Machine-learning estimates, not calculations

CoGe(110)/SiS2(010) | estimated r²SCAN+rVV10 (remark: this method failed a lab check: work of separation) | work of separation: 0.68 J/m²
Sr(001)/Zr-terminated Zr2SnC(0001) | estimated r²SCAN+rVV10 (remark: this method has passed no lab check, and failed one on pairs that react) | work of separation: 1.56 J/m²
4H SiC(10-10) on Imma BaPbO3(110) | estimated r²SCAN+rVV10 | work of separation: 2.84 J/m²
BaGeF6(10-10)/BeS(110) | estimated r²SCAN+rVV10 | work of separation: 0.26 J/m²